Formula  Symmetry  System  Method  Remark  Result
orthorhombic CdGa$_{4}$P$_{4}$Se  Pmn2$_{1}$  (010) face  ML-r²SCAN+rVV10  -  E$_{vac}$ − E$_{VBM}$ 5.24 eV
Pm-3m BaSnO3(110) on F-43m InP(110)  -  -  ML-r²SCAN+rVV10  this method failed a lab check  work of separation (WoS) 1.45 J/m^2
amorphous Ge39Ga16Si5S40  -  -  ML-HSE06  a learned potential made the glass  predicted energy gap excluding band tails 1.92 eV
cubic Pt$_{3}$Zn  Pm-3n  Zn and Pt on each other's sites, charge: 0  ML-r2SCAN  -  energy cost of swapping two nearby atoms 0.82 eV
PbTiO3/K0.5Ag0.5TaO3 on NdGaO3(001)  -  -  an ML model of a dielectric-dependent hybrid + SOC  this method failed a lab check  CBO (K$_{0.5}$Ag$_{0.5}$TaO$_{3}$ relative to PbTiO$_{3}$) 0.23 eV
orthorhombic Na$_{2}$Sr$_{2}$Ni$_{2}$O$_{5}$  Fmmm  -  ML-r2SCAN  -  formation energy -1.86 eV per atom
junction between Zn$_{0.875}$Cd$_{0.125}$O and Zn$_{0.625}$Mg$_{0.375}$O (substrate: GaN(10−10))  -  -  ML-HSE06 + SOC  this method failed a lab check  CBO (Mg$_{0.375}$Zn$_{0.625}$O relative to Cd$_{0.125}$Zn$_{0.875}$O) 0.77 eV
Ti$_{2}$O (01-11) (P-3m1) deposited on BeSe (110) (F-43m), lattice match 2  -  -  ML-r²SCAN+rVV10 with HSE06 band edges  this method failed a lab check  electron Schottky barrier 1.09 eV
tetragonal Cu$_{2}$WTe$_{4}$  I-42m  -  ML-r2SCAN  -  K$_{0}$ 19.9 GPa
monoclinic Mg$_{3}$MnGe$_{2}$O$_{9}$  P2$_{1}$/m  -  ML-r²SCAN+U  without LO-TO splitting  ω$_{max}$(Γ) 854 1/cm
tetragonal palladium sulfide  P4$_{2}$/m  As$_{\mathrm{S}}$  ML-HSE06  further charges may be stable  (1+/0) level relative to the valence band maximum 0.56 eV
triclinic ordered ZnTe$_{0.25}$S$_{0.75}$  P-1  neutral V$_{\mathrm{S}}$, S-rich conditions  ML-r²SCAN+rVV10  -  defect formation enthalpy ΔH$_{f}$ 3.73 eV
cation-ordered rock-salt lithium orthoniobate  -  W$_{\mathrm{Nb}}$  ML-DD-RSH-CAM  further charges may be stable  (1+/0) level relative to the valence band maximum 5.27 eV
amorphous Al$_{2}$O$_{3}$–TiO$_{2}$–P$_{2}$O$_{5}$ (39.4 mol% Al$_{2}$O$_{3}$, 42.5 mol% TiO$_{2}$, 18.1 mol% P$_{2}$O$_{5}$)  -  -  ML-r²SCAN+rVV10  a learned potential made the glass  formation energy relative to the pure elements -3.05 eV per atom
amorphous W59Zr22N19  -  -  ML-r2SCAN  a learned potential made the glass; the modulus is about 15% above a fully relaxed glass's  modulus of elasticity 196 GPa
La4Al2O9  P21/c  Mg on La's site  ML-r²SCAN with HSE06 band edges  further charges may be stable  (0/1-) level relative to the valence band maximum 1.41 eV